# Learned estimates of DFT results (not calculations)

We ran ML-r2SCAN meta-GGA on Mg3Si4O10(O2) [Cc] and found that its bulk modulus B is 60 GPa.